Predictions of a model fitted to DFT for materials that may not exist (not first-principles results):

Q: What does ML-hybrid DFT (HSE06) give for C3SeY2 (space group C2/m)?
A: The estimated energy band gap is 1.4 eV.

Task: estimate the ML-DFT (r2SCAN) result for the dilute limit of Sn doping in elemental ruthenium (space group P6_3/mmc).
Answer: solution energy relative to the elemental solute 0.8 eV

Q: What does ML-r2SCAN+rVV10 give for ThNiSn(100) on ZnP2(001) (remark: this method failed a lab check)?
A: The work of interfacial separation is 1.6 J/m^2.

Task: estimate the ML-DFT (r2SCAN) result for calcium zirconium trioxide (space group Pnma).
Answer: estimated energy band gap 4.5 eV

Q: What does ML-DFT (r2SCAN) give for AsLaMgO (space group Iba2)?
A: The average LTC at 300 K excluding isotope scattering, from r2SCAN Boltzmann transport calculations is 6 W m⁻¹ K⁻¹.

Task: estimate the ML-r2SCAN with HSE06's shift result for glassy zirconium barium niobium oxide (Zr0.52Ba0.29Nb0.19O1.805) (remark: a learned potential made the glass; this method failed a lab check).
Answer: estimated optical band gap (Tauc) 4.8 eV

Task: estimate the ML-r2SCAN+rVV10 result for Be5HgS7SeZn2 (space group P1) (remark: without LO-TO splitting).
Answer: top zone-centre optical mode 587 cm^-1

Task: estimate the ML-DFT (r2SCAN) result for RhSSn (space group Pbca).
Answer: modulus of elasticity in shear 74 GPa